Estimates, from a fitted model

For each compound: ML-estimated thermal conductivity k [W/(m K)]; ML-estimated bulk modulus B [gigapascals]; ML-estimated melting temperature T_m [kelvin]
BaBiPbS<sub>3</sub>F 0.71, 38.2, 1167
Sn6SiPtO10 2.24, 54, 1322
HfCsTi<sub>2</sub>O<sub>6</sub> 2.05, 111, 1989
Y<sub>3</sub>Ni<sub>0.5</sub>Si<sub>0.8</sub>Ge<sub>0.2</sub>S<sub>7</sub> (#173) 1.32, 73, 1587
Ba<sub>3</sub>As<sub>2</sub> 0.89, 33.5, 1597
AuBO<sub>3</sub> 12.8, 57, 961
Mn5Al2P 7.1, 119, 1435
Co2Sn0.2Si0.8 12.6, 203, 1488